Machine-learning estimates, not calculations

Q: What does ML-predicted r2SCAN+rVV10 give for a film of fluorite CaF2(110) on tetragonal Ga2Te5(101)?
A: The work of separation (WoS) is 0.52 J m-2.

Task: estimate the ML-predicted r2SCAN+rVV10 result for I-42m Cu2ZnGeSe4(001) on Pnma NdScO3(101).
Answer: work of separation (WoS) 1.14 J m-2

Task: estimate the ML-predicted r2SCAN+rVV10 result for a film of cubic HoTl(100) on cubic GaAs(100) (remark: this method failed a lab check: work of separation).
Answer: work of separation (WoS) 2.97 J m-2

Q: What does ML-predicted r2SCAN+rVV10 give for a film of cubic Nb3Ge(110) on cubic LaZn(110)?
A: The work of separation (WoS) is 3 J m-2.

Q: What does ML-predicted r2SCAN+rVV10 give for a film of AlB2-type YSi2(10-10) on cubic Rb2SnCl6(110) (remark: this method failed a lab check: work of separation)?
A: The work of separation (WoS) is 0.28 J m-2.

Q: What does ML-predicted r2SCAN+rVV10 give for a film of orthorhombic Ir3Si4(100) on PbFCl-type CaHBr(001) (remark: this method failed a lab check: work of separation)?
A: The work of separation (WoS) is 0.29 J m-2.

Task: estimate the ML-predicted r2SCAN+rVV10 result for a film of rhombohedral RbLaO2(10-14) on cubic ScPtSb(110).
Answer: work of separation (WoS) 0.84 J m-2

Task: estimate the ML-predicted r2SCAN+rVV10 result for Cu3Au(111) on top of Sr-terminated SrMoO3(001) (remark: this method has passed no lab check, and failed one on pairs that react).
Answer: interfacial cleavage energy 1.27 J m-2